Calculated results with some random noise added

Compound	Symmetry	System	Theory	Remark	Result
monoclinic HfO2	P21/c	substitutional Al on the Hf site in the first coordination shell of Sn substituting for Hf	approximate HSE06	-	E_B (neutral) -0.17 eV
A-type La2O3	-	Hf_La-Sr_La pair	approximate HSE06	a level of Hf_La(0) may be missing	binding energy (positive if they attract) (between neutral defects) 5.01 eV
bixbyite In2O3	-	Mg_In-Mg_In complex	approximate HSE06	-	binding energy of the neutral pair 1.19 eV
CaF2	Fm-3m	+3 state of La in interstitial configuration, fluorite-type	approximate r2SCAN	-	migration barrier (in all three dimensions) 3.42 eV